# Values estimated by a neural network for real and hypothetical materials

formula, theory, result
In0.3125Ga0.6875As0.9375P0.0625/InAs0.25P0.75 on GaAs(001), ML-HSE06 + spin-orbit coupling, estimated Eg(In0.3125Ga0.6875As0.9375P0.0625) 0.94 eV
In0.9375Ga0.0625As/In0.75Al0.25As on InP(001), ML-HSE06 + spin-orbit coupling, estimated Eg(In0.9375Ga0.0625As) 0.332 eV
CdS/ZnMgTe (56.25% Zn) heterojunction (substrate: ZnTe(110)), ML-HSE06 + spin-orbit coupling, estimated Eg(CdS) 1.73 eV
GaN/CdTe on ZnO(0001), ML-HSE06 + spin-orbit coupling, estimated Eg(GaN) 2.68 eV
Zn0.3125Cd0.6875Se/Cd0.6875Mg0.3125Se on AlAs(110), ML-HSE06 + spin-orbit coupling, estimated Eg(Zn0.3125Cd0.6875Se) 1.54 eV
GaAs/InGaAs (37.5% In) heterojunction (substrate: GaSb(001)), ML-HSE06 + spin-orbit coupling, estimated Eg(GaAs) 0.251 eV
InGaSb (25% In)/InGaSb (37.5% In) heterojunction (substrate: InAs(001)), ML-HSE06 + spin-orbit coupling, estimated Eg(In0.25Ga0.75Sb) 0.407 eV
Zn0.1875Cd0.8125Se/In0.875Al0.125P on GaSb(001), ML-HSE06 + spin-orbit coupling, estimated Eg(Zn0.1875Cd0.8125Se) 1.39 eV